# A fitted model's guesses (not simulated directly)

We ran ML-r2SCAN meta-GGA on a (100)-oriented surface of orthorhombic Sr₂LaTaN₄ in Pmn2₁ (from the bulk band edges) and found that its ionization potential is 2.55 eV.

We ran ML-r²SCAN+rVV10 with HSE06 band edges on the cubic LiZn(100)/λ-NdBO₃(011) contact (remark: this method failed a lab check; 4f levels left out) and found that its n-type SBH is 1.79 eV.

We ran ML-r²SCAN+U+rVV10 on trigonal V₂ZnCrB₃O₉ in P3̄ and found that its G-modulus is 84 GPa.

We ran ML-r2SCAN meta-GGA on rhombohedral Pt₄BiO₁₀ in R3m and found that its G-modulus is 44.8 GPa.

We ran ML-HSE06 hybrid DFT on a N-for-O substitution (N_O) in monoclinic RbNb₄BiS₃O₉ in Pm (remark: further charges may be stable) and found that its (0/-) thermodynamic transition level above the valence band edge is 0.35 eV.

When the junction between Pb₀.₅Sr₀.₅HfO₃ and BiYO₃, (001) orientation, at the in-plane lattice constant of KTaO₃ is calculated with an ML model of a dielectric-dependent hybrid with spin–orbit coupling (remark: this method failed a lab check), the conduction-band edge of BiYO₃ above that of Sr₀.₅Pb₀.₅HfO₃ is 0.10 eV.

We ran ML-r²SCAN with HSE06's shift on amorphous Si-B-O (cation ratio Si:B = 63:37) (remark: a learned potential made the glass; this method failed a lab check) and found that its estimated optical band gap (Tauc) is 8.22 eV.

We ran ML-r²SCAN+rVV10 on a NaCl-type neodymium monotelluride (100)/trigonal AgScSe₂(101̄2) junction (remark: this method failed a lab check) and found that its interface separation energy is 0.95 J/m².

When GaMgAuZn in F-43m is calculated with ML-r2SCAN meta-GGA, the G-modulus is 13.2 GPa.

We ran ML-r2SCAN meta-GGA on rhombohedral Ca₉La₂Sn₆Te₆Se₁₂ in R3m and found that its clamped-ion dielectric permittivity ε(∞) is 10.2.

When monoclinic Ba₂GeTe₄ in C2/m is calculated with ML-r²SCAN+rVV10, the estimated band gap is 0.69 eV.

When Ca15OsO16 in Cmcm is calculated with ML-r2SCAN meta-GGA (remark: without LO-TO splitting), the maximum zone-center phonon frequency (no LO-TO splitting) is 544 cm-1.

We ran ML-HSE06 hybrid DFT on H at an interstitial site (Hᵢ) in tetragonal Zn₂ZrO₄ in P4₃22 (remark: further charges may be stable) and found that its (+/0) thermodynamic transition level above the valence band edge is 4.08 eV.

We ran ML-r²SCAN with HSE06 band edges on a WRh₃ contact to silicon(111) (remark: this method failed a lab check) and found that its n-type SBH is 0.64 eV.

When a (010)-oriented surface of orthorhombic TiHfO₄ in Cmmm (from the bulk band edges) is calculated with ML-r2SCAN meta-GGA, the ionization potential is 7.53 eV.

We ran ML-r²SCAN with HSE06 band edges on a Nb-for-Mo substitution (Nb_Mo) in rhombohedral Y₆MoO₁₂ in R3̄ (remark: further charges may be stable) and found that its (+/0) thermodynamic transition level above the valence band edge is 0.64 eV.

When SrYLiSe3 in P21/m (at 300 K) is calculated with ML-r²SCAN+rVV10, the monoisotopic lattice thermal conductivity is 2.57 W/m·K.

We ran ML-r²SCAN with HSE06 band edges on a La₅Si₃ contact to gallium phosphide (001) (remark: this method failed a lab check) and found that its n-type SBH is 0.90 eV.

We ran ML-r2SCAN meta-GGA on trigonal In₂Sb₂B₃N₃Te₆ in P3 and found that its low-frequency dielectric constant is 22.6.

We ran ML-r²SCAN+rVV10 on rhombohedral La₈Sb₃PTe₄ in R3̄m and found that its plasma frequency is 3.34 eV.

When amorphous Si–Ti–O–N (29.5 at.% Si, 9.8 at.% Ti, 24.2 at.% O and 36.4 at.% N) is calculated with ML-r²SCAN+rVV10 (remark: a learned potential made the glass), the Young's modulus is 164 GPa.

We ran ML-r²SCAN+rVV10 with HSE06 band edges on tetragonal barium trisulfide (001) with a rhombohedral Y₆WO₁₂(101̄1) overlayer and found that its valence-band edge of Y₆WO₁₂ above that of BaS₃ is -1.76 eV.

When an erbium arsenide contact to silicon(110) is calculated with ML-r²SCAN with HSE06 band edges (remark: this method failed a lab check; 4f levels left out), the n-type SBH is 0.55 eV.

When rhombohedral HfTeAs₄S₄ in R3̄m is calculated with ML-HSE06 hybrid DFT, the estimated band gap is 0.51 eV.